Machine-learning estimates for known or invented materials:

1. Zr3La2In9 (Immm): ML-DFT (r2SCAN) interband ε2 (1.5 eV) 26.3
2. Al2Ga4CoPd18 (R-3m): ML-DFT (r2SCAN) interband ε2 (1.5 eV) 32.2
3. ZrSc3Ti2N3 (Immm): ML-DFT (r2SCAN) interband ε2 (1.5 eV) 16.8
4. Pt9CuAl2 (P-4m2): ML-DFT (r2SCAN) interband ε2 (1.5 eV) 27.1
5. SrRh2AlGe (P4/nmm): ML-DFT (r2SCAN) interband ε2 (1.5 eV) 21.3
6. Sc2Rh3Ga (R-3m): ML-DFT (r2SCAN) interband ε2 (1.5 eV) 30.7
7. CaIn2Te2 (Cmcm): ML-r2SCAN+rVV10 interband ε2 (1.5 eV) 6.9
8. La2ZnSi9 (R-3): ML-DFT (r2SCAN) interband ε2 (1.5 eV) 26.2
9. Zr4RuBi2 (I4/mcm): ML-DFT (r2SCAN) interband ε2 (1.5 eV) 24.8
10. YMgGaGe2 (P3m1): ML-DFT (r2SCAN) interband ε2 (1.5 eV) 21.4
11. Ta2CaGe2Bi2 (P21/m): ML-DFT (r2SCAN) interband ε2 (1.5 eV) 19.7
12. SrNi2As4 (I4/mmm): ML-DFT (r2SCAN) interband ε2 (1.5 eV) 18.2
13. Ca6Si2Ag2SnPd4 (C2/c): ML-DFT (r2SCAN) interband ε2 (1.5 eV) 19.5
14. Hf7Ti2PtC7 (I41/a): ML-DFT (r2SCAN) interband ε2 (1.5 eV) 21.0
15. SrRuNiSn2 (P-1): ML-DFT (r2SCAN) interband ε2 (1.5 eV) 17.2
16. Y2PdAl6 (P-1): ML-DFT (r2SCAN) interband ε2 (1.5 eV) 29.1
17. GdCuAl3 (I4mm): ML-DFT (r2SCAN) interband ε2 (1.5 eV) 29.2
18. ScTiCu4Ga2 (P4/mmm): ML-DFT (r2SCAN) interband ε2 (1.5 eV) 21.5
19. Rh2ZnCu (Fm-3m): ML-DFT (r2SCAN) interband ε2 (1.5 eV) 17.1
20. Y3Zr2Zn3 (P-62m): ML-DFT (r2SCAN) interband ε2 (1.5 eV) 24.5
21. MgZr4S5 (I4/m): ML-DFT (r2SCAN) interband ε2 (1.5 eV) 17.8
22. Zr4GaC2S (P-6m2): ML-DFT (r2SCAN) interband ε2 (1.5 eV) 21.9
23. Sc4Rh3Pd (R-3m): ML-DFT (r2SCAN) interband ε2 (1.5 eV) 12.0
24. CoSiZn (P63/mmc): ML-DFT (r2SCAN) interband ε2 (1.5 eV) 17.2